amorphous Sb87Sr13 oxynitride with 35% N by an ML model of a learned potential => density ρ 5.00 g cm⁻³
a-Ge0.07Sb0.11S0.82 by an ML model of a learned potential => density ρ 2.65 g cm⁻³
melt-quenched amorphous 54SiO₂–24.8Y₂O₃–21.2Al₂O₃ (mol%) by an ML model of a learned potential => density ρ 3.52 g cm⁻³
a-SiAlLaOxNy (Si:Al:La = 72:25:3, O:N = 84:16) by an ML model of a learned potential => density ρ 2.65 g cm⁻³
a-MgLaAlOxNy (Mg:La:Al = 79:12:9, O:N = 63:37) by an ML model of a learned potential => density ρ 3.54 g cm⁻³
a-As0.61Te0.09Se0.3 by an ML model of a learned potential => density ρ 4.52 g cm⁻³
a-Ge0.23Si0.1As0.26Te0.31Se0.1 by an ML model of a learned potential => density ρ 4.75 g cm⁻³
amorphous Ge55Al45 oxynitride with 30% N by an ML model of a learned potential => density ρ 3.59 g cm⁻³
a-Ge0.05Sb0.16Te0.08Se0.71 by an ML model of a learned potential => density ρ 4.75 g cm⁻³
amorphous Ti54Mg23La13Si10 oxide by an ML model of a learned potential => density ρ 4.32 g cm⁻³
a-Si0.49Al0.38Y0.13O1.745 by an ML model of a learned potential => density ρ 2.82 g cm⁻³
a-ScSiOxNy (Sc:Si = 71:29, O:N = 76:24) by an ML model of a learned potential => density ρ 3.56 g cm⁻³
amorphous As70Y25Al5 oxide by an ML model of a learned potential => density ρ 3.98 g cm⁻³
a-Ge0.19Sb0.15Te0.66 by an ML model of a learned potential => density ρ 5.68 g cm⁻³
a-Si0.11Sb0.37S0.52 by an ML model of a learned potential => density ρ 3.64 g cm⁻³
a-Sb0.28Te0.72 by an ML model of a learned potential => density ρ 6.09 g cm⁻³
a-Si0.68Ta0.27Sc0.05O2.11 by an ML model of a learned potential => density ρ 3.55 g cm⁻³
a-Si0.02As0.04Te0.94 by an ML model of a learned potential => density ρ 5.76 g cm⁻³
a-SiAlYOxNy (Si:Al:Y = 61:32:7, O:N = 93:7) by an ML model of a learned potential => density ρ 2.65 g cm⁻³
a-AlSiTiOxNy (Al:Si:Ti = 54:36:10, O:N = 77:23) by an ML model of a learned potential => density ρ 2.86 g cm⁻³
a-Y0.62Si0.23Ti0.15O1.69 by an ML model of a learned potential => density ρ 4.46 g cm⁻³
amorphous La74Sb18Y8 oxynitride with 6% N by an ML model of a learned potential => density ρ 5.63 g cm⁻³
amorphous Sr46Sn43La11 oxide by an ML model of a learned potential => density ρ 4.65 g cm⁻³
a-Ga0.11S0.89 by an ML model of a learned potential => density ρ 2.24 g cm⁻³
amorphous Si76Y24 oxynitride with 40% N by an ML model of a learned potential => density ρ 3.35 g cm⁻³
amorphous Si41La30Ta29 oxide by an ML model of a learned potential => density ρ 5.21 g cm⁻³
a-Ge0.25As0.12Se0.35S0.28 by an ML model of a learned potential => density ρ 3.50 g cm⁻³
amorphous Ge11As14Si11Se64 by an ML model of a learned potential => density ρ 3.71 g cm⁻³
amorphous As89La6Y5 oxynitride with 12% N by an ML model of a learned potential => density ρ 4.07 g cm⁻³
a-SiYOxNy (Si:Y = 85:15, O:N = 86:14) by an ML model of a learned potential => density ρ 2.77 g cm⁻³
amorphous As64Ge36 oxide by an ML model of a learned potential => density ρ 3.42 g cm⁻³
amorphous Ge24Si17Te23Se36 by an ML model of a learned potential => density ρ 4.18 g cm⁻³